Neural-network predictions for possibly hypothetical materials (not calculations).

According to ML-hybrid DFT (HSE06), the K2PdSi5S12 (101) surface (space group No. 19) (from the bulk band edges) has an ionization potential of 6.10 eV.
According to ML-DFT (r2SCAN), Nb-doped hcp-Co at 550 K has a Gibbs energy of GB segregation of -0.49 eV.